Surrogate-model predictions

CoGe (100)/TiGa₃ (101)
functional: ML-estimated r²SCAN+rVV10
work of separation: 3.1 J/m^2

TaN (10-10) (P-6m2)/CoAl₂O₄ (100)
functional: ML-estimated r²SCAN+rVV10
remark: this method failed a lab check: work of separation
work of separation: 1.8 J/m^2

NbGa₃ (001)/In (110)
functional: ML-estimated r²SCAN+rVV10
work of separation: 1.8 J/m^2

LaRh (010)/TaS₂ (0001)
functional: ML-estimated r²SCAN+rVV10
work of separation: 1.9 J/m^2

R-3m Pt3Te4(0001) on Im-3m Na(100)
functional: ML-estimated r²SCAN+rVV10
work of separation: 0.9 J/m^2

BaZrO₃ (100)/PtAs₂ (100)
functional: ML-estimated r²SCAN+rVV10
work of separation: 1 J/m^2

P-6m2 WN(10-10) on P6/mmm LaCu2(0001)
functional: ML-estimated r²SCAN+rVV10
work of separation: 2.6 J/m^2

Ta₂C (10-10)/CaNb₂O₆ (100)
functional: ML-estimated r²SCAN+rVV10
remark: this method failed a lab check: work of separation
work of separation: 2 J/m^2

YGe₃ (010)/Li₂PdO₂ (001)
functional: ML-estimated r²SCAN+rVV10
remark: this method failed a lab check: work of separation
work of separation: 2.3 J/m^2

Au (001) in contact with Sn-terminated Zr₂SnC (0001)
functional: ML-estimated r²SCAN+rVV10
remark: this method has passed no lab check, and failed one on pairs that react
work of separation: 2.4 J/m^2

Rh (100)/RuAl (100)
functional: ML-estimated r²SCAN+rVV10
work of separation: 4.9 J/m^2

CoAl (110)/RbYS₂ (0001)
functional: ML-estimated r²SCAN+rVV10
remark: this method failed a lab check: work of separation
work of separation: 0.3 J/m^2

fcc Co (100)/CsS (010)
functional: ML-estimated r²SCAN+rVV10
remark: this method failed a lab check: work of separation
work of separation: 1.1 J/m^2

P-6m2 MoC(10-10) on R-3m MoB2(10-11)
functional: ML-estimated r²SCAN+rVV10
work of separation: 5.8 J/m^2

NdCd (100)/BiI₃ (0001)
functional: ML-estimated r²SCAN+rVV10
remark: this method failed a lab check: work of separation
work of separation: 1.4 J/m^2

Fm-3m RbF(100) on Fd-3m C(100)
functional: ML-estimated r²SCAN+rVV10
work of separation: 0.4 J/m^2

Fm-3m CaS(100) on R-3m NaInSe2(10-14)
functional: ML-estimated r²SCAN+rVV10
work of separation: 0.9 J/m^2

W(110) on ScPO4(100) (zircon structure)
functional: ML-estimated r²SCAN+rVV10
remark: this method failed a lab check: a work of adhesion's change between two substrates
work of separation: 1 J/m^2

RuAl (110) in contact with WSi-terminated W₅Si₃ (110)
functional: ML-estimated r²SCAN+rVV10
remark: this method has passed no lab check, and failed one on pairs that react
work of separation: 4.8 J/m^2

Pm-3m ZrRh3(100) on F-43m ScPtSb(100)
functional: ML-estimated r²SCAN+rVV10
remark: this method failed a lab check: work of separation
work of separation: 3.1 J/m^2

ScB₂ (11-20)/Ti₅Se₄ (110)
functional: ML-estimated r²SCAN+rVV10
work of separation: 1.8 J/m^2

Ti₂AlN (0001)/MgB₂ (10-11)
functional: ML-estimated r²SCAN+rVV10
work of separation: 4 J/m^2

RuO₂ (100)/YPo (100)
functional: ML-estimated r²SCAN+rVV10
work of separation: 3 J/m^2

KF (100)/ferroelectric orthorhombic HfO₂ (110)
functional: ML-estimated r²SCAN+rVV10
work of separation: 1.2 J/m^2

Ti₃Al (0001)/CuAlSe₂ (103)
functional: ML-estimated r²SCAN+rVV10
remark: this method failed a lab check: work of separation
work of separation: 2.3 J/m^2

Pm-3m Sc3InN(110) on Fm-3m Ca(110)
functional: ML-estimated r²SCAN+rVV10
work of separation: 1.4 J/m^2

SmRh (111)/TiGa₃ (101)
functional: ML-estimated r²SCAN+rVV10
work of separation: 3.5 J/m^2

Mo₂B (211)/Al (100)
functional: ML-estimated r²SCAN+rVV10
work of separation: 3.8 J/m^2

Cu (110)/YMg (110)
functional: ML-estimated r²SCAN+rVV10
work of separation: 2.7 J/m^2

Tl (10-10)/YB₄ (100)
functional: ML-estimated r²SCAN+rVV10
work of separation: 1.5 J/m^2

Hf₂Si (211)/ZrS₃ (001)
functional: ML-estimated r²SCAN+rVV10
remark: this method failed a lab check: work of separation
work of separation: 2.3 J/m^2

ScSb (100)/Cu₂GeTe₃ (121)
functional: ML-estimated r²SCAN+rVV10
work of separation: 0.7 J/m^2